Predictions of a model fitted to DFT for real and hypothetical materials.

Task: estimate the ML-r2SCAN+rVV10 result for orthorhombic LaInO3 (110) with a tetragonal InPS4 (100) overlayer (remark: this method failed a lab check).
Answer: separation work 0.7 J m⁻²

Q: What does ML-r2SCAN+rVV10 give for tetragonal CrO2 (100) with a bcc Li (110) overlayer (remark: this method failed a lab check)?
A: The separation work is 4.2 J m⁻².

Task: estimate the ML-r2SCAN+rVV10 result for rhombohedral Ba2BiSbO6 (0001) with a cubic HfO2 (111) overlayer (remark: this method failed a lab check).
Answer: separation work 0.3 J m⁻²

Task: estimate the ML-r2SCAN+rVV10 result for orthorhombic CaSO4 (100) with a tetragonal W5Si3 (110) overlayer (remark: this method failed a lab check).
Answer: separation work 0.6 J m⁻²

Task: estimate the ML-r2SCAN+rVV10 result for β-WP2 (010) with a hexagonal VP (10-10) overlayer (remark: this method failed a lab check).
Answer: separation work 1.8 J m⁻²

Q: What does ML-r2SCAN+rVV10 give for fcc Co (110) with a tetragonal PaAs2 (001) overlayer, lattice match 4 (remark: this method failed a lab check)?
A: The separation work is 2.9 J m⁻².

Task: estimate the ML-r2SCAN+rVV10 result for cubic CuI (111)A with a rhombohedral Bi2Te2Se (0001) overlayer, lattice match 3 (remark: this method failed a lab check).
Answer: separation work 0.3 J m⁻²

Q: What does ML-r2SCAN+rVV10 give for Im-3m V(100) on Pm-3m SrZrO3(100) (remark: this method failed a lab check)?
A: The separation work is 2.7 J m⁻².

Task: estimate the ML-r2SCAN+rVV10 result for γ-AgI (110) with a monoclinic Bi2Se3O10 (110) overlayer (remark: this method failed a lab check).
Answer: separation work 0.2 J m⁻²

Task: estimate the ML-r2SCAN+rVV10 result for zinc-blende AlSb (110) with a cubic RbI (100) overlayer (remark: this method failed a lab check).
Answer: separation work 0.2 J m⁻²

Task: estimate the ML-r2SCAN+rVV10 result for β-K2SO4 (010) with a cubic NaCl (100) overlayer (remark: this method failed a lab check).
Answer: separation work 0.3 J m⁻²

Task: estimate the ML-r2SCAN+rVV10 result for Fm-3m ZrN(100) on F-43m CdTe(110) (remark: this method failed a lab check).
Answer: separation work 0.9 J m⁻²

Task: estimate the ML-r2SCAN+rVV10 result for cubic Ge (111) with a D03 LaMg3 (100) overlayer (remark: this method failed a lab check).
Answer: separation work 2.3 J m⁻²

Task: estimate the ML-r2SCAN+rVV10 result for trigonal SiO2 (10-11) with a D022 NbGa3 (101) overlayer, lattice match 2 (remark: this method failed a lab check).
Answer: separation work 2.2 J m⁻²

Q: What does ML-r2SCAN+rVV10 give for sulvanite-type Cu3TaTe4 (110) with an orthorhombic CsS (011) overlayer (remark: this method failed a lab check)?
A: The separation work is 0.6 J m⁻².

Task: estimate the ML-r2SCAN+rVV10 result for P63mc AlN(10-10) on 4H SiC(10-10) (remark: this method failed a lab check).
Answer: separation work 2.9 J m⁻²